1. LaZn/Si(110) interface, with Hf segregated at the interface: ML-r²SCAN with HSE06 band edges (remark: this method failed a lab check) φBn 0.37 eV
2. cubic YPt3(100) on a tetragonal ZrO2(001) substrate: ML-r²SCAN+rVV10 (remark: this method failed a lab check) ideal work of separation 1.90 J/m^2